* HfTi2VCN3 in P4/mmm: ML-DFT (r2SCAN) Drude plasma energy ħΩ_p 4.55 eV
* U2Co12P7 in Cmmm, #65: ML-DFT (r2SCAN) Drude plasma energy ħΩ_p 1.58 eV
* Ag5Au6In in I4mm, #107: ML-DFT (r2SCAN) Drude plasma energy ħΩ_p 7.59 eV
* Y3Pd8Ag in R3m, #160: ML-DFT (r2SCAN) Drude plasma energy ħΩ_p 3.25 eV
* ScTiTaRh in C2/m, #12: ML-DFT (r2SCAN) Drude plasma energy ħΩ_p 3.00 eV
* RhPt6Al in P4/mmm, #123: ML-DFT (r2SCAN) Drude plasma energy ħΩ_p 4.81 eV
* Co2GaOs2 in Immm, #71: ML-DFT (r2SCAN) Drude plasma energy ħΩ_p 4.41 eV
* SrPd6Ge4 in P-6m2, #187: ML-DFT (r2SCAN) Drude plasma energy ħΩ_p 3.65 eV
* LaMgGa2Al in Imm2: ML-DFT (r2SCAN) Drude plasma energy ħΩ_p 3.39 eV
* Fe4SiAs3 in Pa-3, #205: ML-DFT (r2SCAN) Drude plasma energy ħΩ_p 1.57 eV
* Fe4Pt2GeSi in P-4m2, #115: ML-DFT (r2SCAN) Drude plasma energy ħΩ_p 4.91 eV
* Ca4RhMg in C2/c, #15: ML-DFT (r2SCAN) Drude plasma energy ħΩ_p 2.88 eV
* Ca2RhZn6 in Immm, #71: ML-DFT (r2SCAN) Drude plasma energy ħΩ_p 4.53 eV
* LaAl5CuNi3Ir in R3m, #160: ML-DFT (r2SCAN) Drude plasma energy ħΩ_p 4.28 eV
* Hf4Rh3Cu in Pmmm, #47: ML-DFT (r2SCAN) Drude plasma energy ħΩ_p 5.18 eV
* Sc6Ni2Pd4Rh9 in R-3m, #166: ML-DFT (r2SCAN) Drude plasma energy ħΩ_p 3.24 eV
* Mg2Rh4GaPd in P4/mmm, #123: ML-DFT (r2SCAN) Drude plasma energy ħΩ_p 4.81 eV
* TiTaMnIr in F-43m, #216: ML-DFT (r2SCAN) Drude plasma energy ħΩ_p 3.56 eV
* Zn2TiCo5B2 in P4/mbm, #127: ML-DFT (r2SCAN) Drude plasma energy ħΩ_p 2.51 eV
* ZrNbAg2Ge4 in P4mm, #99: ML-DFT (r2SCAN) Drude plasma energy ħΩ_p 3.06 eV
* CoRhGe in P4/nmm, #129: ML-DFT (r2SCAN) Drude plasma energy ħΩ_p 3.12 eV
* MoTe3 in Cmcm, #63: ML-r²SCAN+rVV10, from the Fermi surface average plasma frequency 2.40 eV
* CrCu2Pd2 in C2/c, #15: ML-DFT (r2SCAN) Drude plasma energy ħΩ_p 3.11 eV
* ScTiNbB6 in R3m: ML-DFT (r2SCAN) Drude plasma energy ħΩ_p 3.51 eV
* Ta3NbCr8 in P3m1, #156: ML-DFT (r2SCAN) Drude plasma energy ħΩ_p 2.95 eV
* Ru3HfFe8 in R3m: ML-DFT (r2SCAN) Drude plasma energy ħΩ_p 2.90 eV
* LaNiCuGe2 in P4/nmm, #129: ML-DFT (r2SCAN) Drude plasma energy ħΩ_p 4.71 eV
* Sr4Zn2In in R-3m, #166: ML-DFT (r2SCAN) Drude plasma energy ħΩ_p 2.72 eV
* Ba3SrAg4 in Pca21, #29: ML-r²SCAN, from the Fermi surface average plasma frequency 2.65 eV
* NbPdS3 in Pmma, #51: ML-r²SCAN+rVV10 Drude plasma energy ħΩ_p 2.40 eV
* YAg5Ni in Cmcm: ML-DFT (r2SCAN) Drude plasma energy ħΩ_p 4.18 eV
* TiMg2Ni9 in P63/mmc, #194: ML-DFT (r2SCAN) Drude plasma energy ħΩ_p 3.16 eV